Properties predicted by machine learning for possibly hypothetical materials

ML-r²SCAN run on amorphous Ge25Si44Se31 (remark: a learned potential made the glass) finished: static dielectric constant ε0 = 13
ML-r²SCAN run on Se0.6La0.31As0.09 glass (remark: a learned potential made the glass) finished: static dielectric constant ε0 = 23